formula, system, functional, remark, result
α-Cr, dilute S solute, ML-r²SCAN, -, E_sol relative to the pure solute element 1.29 eV
MoB2(10-14)/Ag2ZnSnS4(103) stack, -, ML-r2SCAN+rVV10 with HSE06 band edges, this method failed a lab check, n-type Schottky barrier height 0.42 eV